Predictions of a model fitted to DFT for known or invented materials (not calculations)

C10H4O2S2 (P21/c) by ML-r2SCAN+SOC -> r²SCAN bandgap including SOC 1.9 eV